## a-Hf0.5Er0.5O1.27N0.32/GaN interface
ML-r²SCAN with hybrid band edges results
remark: a learned potential made the glass; this method failed a lab check; 4f levels left out
CBO (Hf0.5Er0.5O1.27N0.32 − GaN): 1.34 eV

## a-Dy0.7Ga0.3O1.5/1L MoTe2 interface
ML-r²SCAN with hybrid band edges results
remark: a learned potential made the glass; this method failed a lab check; 4f levels left out
CBO (Dy0.7Ga0.3O1.5 − MoTe2): 2.16 eV

## a-GaPrO3/GaN interface
ML-r²SCAN with hybrid band edges results
remark: a learned potential made the glass; this method failed a lab check; 4f levels left out
CBO (GaPrO3 − GaN): 1.18 eV

## a-Zr0.5Si0.5O1.71N0.19/4H-SiC interface
ML-r²SCAN with hybrid band edges results
remark: a learned potential made the glass; this method failed a lab check
CBO (Zr0.5Si0.5O1.71N0.19 − 4H-SiC): 1.14 eV

## a-Al0.6Zn0.4O1.3/4H-SiC interface
ML-r²SCAN with hybrid band edges results
remark: a learned potential made the glass; this method failed a lab check
CBO (Al0.6Zn0.4O1.3 − 4H-SiC): -0.20 eV

## a-Al0.7Si0.3O1.65/Si interface
ML-r²SCAN with hybrid band edges, after melting in r²SCAN results
remark: this method failed a lab check
CBO (Al0.7Si0.3O1.65 − Si): 1.86 eV

## amorphous Ta2O5 on InP
ML-r²SCAN with hybrid band edges results
remark: a learned potential made the glass; this method failed a lab check
CBO (Ta2O5 − InP): 1.84 eV

## amorphous Pr2Si2O7 on Ga2AsP
ML-r²SCAN with hybrid band edges results
remark: a learned potential made the glass; this method failed a lab check; 4f levels left out
CBO (Pr2Si2O7 − Ga2AsP): 2.30 eV

## a-Al0.6Ta0.4O1.9/Si interface
ML-r²SCAN with hybrid band edges results
remark: a learned potential made the glass; this method failed a lab check
CBO (Al0.6Ta0.4O1.9 − Si): 1.02 eV

## a-NbO1.52N0.65/1L WSe2 interface
ML-r²SCAN with hybrid band edges results
remark: a learned potential made the glass; this method failed a lab check
CBO (Nb1O1.52N0.65 − WSe2): -0.67 eV

## a-Sm0.8Sn0.2O1.6/GaN interface
ML-r²SCAN with hybrid band edges results
remark: a learned potential made the glass; this method failed a lab check; 4f levels left out
CBO (Sm0.8Sn0.2O1.6 − GaN): 0.60 eV

## amorphous Mg0.6Ga0.4O1.2 on 4H-SiC
ML-r²SCAN with hybrid band edges results
remark: a learned potential made the glass; this method failed a lab check
CBO (Mg0.6Ga0.4O1.2 − 4H-SiC): -0.53 eV

## amorphous B0.7Al0.3O1.5 on Si
ML-r²SCAN with hybrid band edges results
remark: a learned potential made the glass; this method failed a lab check
CBO (B0.7Al0.3O1.5 − Si): 2.95 eV

## amorphous Tb0.6Si0.4O1.24N0.31 on 4H-SiC
ML-r²SCAN with hybrid band edges results
remark: a learned potential made the glass; this method failed a lab check; 4f levels left out
CBO (Tb0.6Si0.4O1.24N0.31 − 4H-SiC): 1.05 eV

## a-Ta0.9La0.1O2.4/GaSb interface
ML-r²SCAN with hybrid band edges results
remark: a learned potential made the glass; this method failed a lab check
CBO (Ta0.9La0.1O2.4 − GaSb): 1.39 eV

## a-Ca0.6Hf0.4O1.4/Si interface
ML-r²SCAN with hybrid band edges results
remark: a learned potential made the glass; this method failed a lab check
CBO (Ca0.6Hf0.4O1.4 − Si): 1.52 eV

## amorphous Ge0.8Ta0.2O2.1 on GaN
ML-r²SCAN with hybrid band edges results
remark: a learned potential made the glass; this method failed a lab check
CBO (Ge0.8Ta0.2O2.1 − GaN): 1.26 eV

## a-Nb0.8Hf0.2O2.4/4H-SiC interface
ML-r²SCAN with hybrid band edges results
remark: a learned potential made the glass; this method failed a lab check
CBO (Nb0.8Hf0.2O2.4 − 4H-SiC): -0.13 eV

## amorphous P1O1.82N0.45 on Si
ML-r²SCAN with hybrid band edges results
remark: a learned potential made the glass; this method failed a lab check
CBO (P1O1.82N0.45 − Si): 3.74 eV

## amorphous Y2Mg2O5 on 4H-SiC
ML-r²SCAN with hybrid band edges results
remark: a learned potential made the glass; this method failed a lab check
CBO (Y2Mg2O5 − 4H-SiC): -0.04 eV

## amorphous SiO2 on InGaP2
ML-r²SCAN with hybrid band edges results
remark: a learned potential made the glass; this method failed a lab check
CBO (SiO2 − InGaP2): 3.87 eV

## a-Si0.9Al0.1O1.19N0.51/Ge interface
ML-r²SCAN with hybrid band edges results
remark: a learned potential made the glass; this method failed a lab check
CBO (Si0.9Al0.1O1.19N0.51 − Ge): 3.78 eV

## a-Al2Zn2O5/Ge interface
ML-r²SCAN with hybrid band edges results
remark: a learned potential made the glass; this method failed a lab check
CBO (Al2Zn2O5 − Ge): 1.40 eV

## a-Lu0.8Si0.2O1.6/GaN interface
ML-r²SCAN with hybrid band edges results
remark: a learned potential made the glass; this method failed a lab check
CBO (Lu0.8Si0.2O1.6 − GaN): 1.96 eV

## a-Hf0.8Zr0.2O2/InGaAs2 interface
ML-r²SCAN with hybrid band edges results
remark: a learned potential made the glass; this method failed a lab check
CBO (Hf0.8Zr0.2O2 − InGaAs2): 2.75 eV

## a-CaO/InAlAs2 interface
ML-r²SCAN with hybrid band edges results
remark: a learned potential made the glass; this method failed a lab check
CBO (CaO − InAlAs2): 1.25 eV

## amorphous Zr0.7Ti0.3O1.71N0.19 on monolayer MoSe2
ML-r²SCAN with hybrid band edges results
remark: a learned potential made the glass; this method failed a lab check
CBO (Zr0.7Ti0.3O1.71N0.19 − MoSe2): 0.85 eV

## amorphous AlInO3 on 4H-SiC
ML-r²SCAN with hybrid band edges results
remark: a learned potential made the glass; this method failed a lab check
CBO (AlInO3 − 4H-SiC): -1.37 eV

## a-La0.7Y0.3O1.5/InSb interface
ML-r²SCAN with hybrid band edges results
remark: a learned potential made the glass; this method failed a lab check
CBO (La0.7Y0.3O1.5 − InSb): 3.15 eV

## a-Hf2P2O9/SiGe3 interface
ML-r²SCAN with hybrid band edges results
remark: a learned potential made the glass; this method failed a lab check
CBO (Hf2P2O9 − SiGe3): 3.35 eV

## a-Zr0.9Nb0.1O1.95/InP interface
ML-r²SCAN with hybrid band edges results
remark: a learned potential made the glass; this method failed a lab check
CBO (Zr0.9Nb0.1O1.95 − InP): 1.86 eV

## a-Sc0.9La0.1O0.91N0.39/InSb interface
ML-r²SCAN with hybrid band edges results
remark: a learned potential made the glass; this method failed a lab check
CBO (Sc0.9La0.1O0.91N0.39 − InSb): 2.59 eV